Estimates, from a fitted model

# ML-estimated heat conductivity [W/(m K)]; ML-estimated shear modulus [gigapascals]; ML-estimated bulk modulus [GPa]
HgBi4S8 = 0.64 19 41.0
Mg0.42Zn0.58In2Te4 = 1.3 15 29.9
Tl3BiS4 = 0.45 10 23.2
Bi2CuW2S2O14 (space group P-1) = 1.6 31 63
Hf0.59Ti0.41CoSn = 3.5 65 136
KTbF4 = 3.3 29 62
Ag0.15Cd0.85H0.24O2 (space group #205) = 2.2 25 84
H6RuAs2O10 = 2.4 21 36.0
CaSm6ZnC2O15 = 1.3 49 126
Li3Ca3Fe3P5 = 3.7 40 54
K2BeFeF7 = 2.4 22 42.0
BeGa1.99Cr0.01O4 = 12 100 210
Mg10H4Se3O18 = 2.5 48 77
NBr = 2.0 4.3 7.5
Na7YbO5 = 3.9 34 59
Ni3Rb2S2 = 6.0 14 30.1
Pr3AuO6 = 2.3 57 137
CdPt = 160 49 154
KBeBi (space group #129) = 6.1 19 27.9
Ni2P3H3PbO9 = 2.3 36 63
Y4SiGa12 = 20 48 80
NdCuSeS = 1.3 35 73
SnF0.12O1.88 = 21 90 197
SrH4SeO6 = 1.1 15 36.3